Approximate values from a learned model for real and hypothetical materials (not first-principles results).

ML-r2SCAN gives non-crystalline 91GeO₂-9MgO (mol%) (remark: a learned potential made the glass) a DC dielectric constant of 6.4.
ML-r2SCAN gives Ti₂NiRhSb₂ (P6̄) an estimated bandgap energy of 0.0 eV.
ML-r2SCAN predicts that CaSi₉Sc₄ (P6₃/mmc) has an estimated bandgap energy of 0.0 eV.
ML-r2SCAN predicts that BeGaAlTe₄ (I4̄) has an ε_elec from r2SCAN of 8.
ML-r2SCAN gives tantalum dissolved at low concentration in iridium (Ir) (Fm3̄m) a solution energy E_sol (elemental solute reference) of -2.3 eV.
ML-r2SCAN+rVV10 gives single-layer MoSSe (S side down) contacted by V (110) an unrelaxed work of adhesion of 2.5 J/m2.
ML-r2SCAN+rVV10 predicts that the (101) surface of TiTe4 (P4/mcc) has a WF of 4.7 eV.
ML-r2SCAN+rVV10 predicts that non-crystalline 73TiO₂-27ZrO₂ (mol%) (remark: a learned potential made the glass) has a dens. of 4.4 g/cm³.
ML-r2SCAN gives the (111) surface of BiRh2 (Fm-3m) a WF of 4.3 eV.
ML-HSE06+SOC predicts that the InGaAs (25% In)/ZnCdS (43.75% Zn) heterojunction (substrate: GaAs(001)) (remark: this method failed a lab check) has a conduction band step from In₀.₂₅Ga₀.₇₅As to Zn₀.₄₃₇₅Cd₀.₅₆₂₅S of 0.0 eV.
ML-r2SCAN+rVV10 predicts that a Rb₃Mg₂BrCl₆(1 0 0) slab (P4/mmm) has a surface energy γ of 0.3 J/m2.
ML-r2SCAN predicts that CaZnAl₂ (Cmcm) has a G of 40 GPa.
ML-r2SCAN+rVV10 gives gallium dissolved at low concentration in hafnium metal (Hf) (R3̄m) a solution energy E_sol (elemental solute reference) of -0.5 eV.
ML-HSE06 gives Fe₂HfCuO₆ (R3) an estimated bandgap energy of 2.7 eV.
ML-r2SCAN+U gives NiPa₂O₆ (Pbcn) (at 300 K) a lattice thermal conductivity without isotope scattering of 5 W/mK.
ML-r2SCAN gives the (10-12) surface of K3AmSb2O6 (P-3m1) a surface energy γ of 0.4 J/m2.
ML-r2SCAN gives Cu and In on each other's sites in CuInO2 (R-3m) (charge: 0) a formation energy of a pair of neighbouring anti-site defects of 2.5 eV.
ML-r2SCAN+rVV10 gives non-crystalline Ge₇₅Sb₃Se₁₆Te₆ (remark: a learned potential made the glass) a dens. of 5.2 g/cm³.
ML-r2SCAN predicts that phosphorus dissolved at low concentration in gold (Au) has a solution energy E_sol (elemental solute reference) of 1.4 eV.
an ML model of a learned potential gives non-crystalline 65.8SiO₂-24.8La₂O₃-9.4Al₂O₃ (mol%) a dens. of 4.0 g/cm³.
ML-HSE06 gives Li at the Be position in ZnBe₃Te₄ (P4̄3m) (remark: further charges may be stable) an acceptor ionization energy (0/−) of 0.1 eV.
ML-r2SCAN with HSE06 band edges predicts that a TaRh₃ contact to N-terminated diamond (110) (remark: this method failed a lab check) has an n-type Schottky barrier height of 2.6 eV.
ML-r2SCAN predicts that Hf₄Sc₂V₆Si₃Ge₃ (C2/m) has a formation energy from the elements of -0.7 eV/atom.
ML-r2SCAN predicts that the Sc₃Mo/Al₂O₃ interface, with 2 O/nm² at the interface (remark: a learned potential made the glass; this method failed a lab check) has an effective work function (EWF) of 3.4 eV.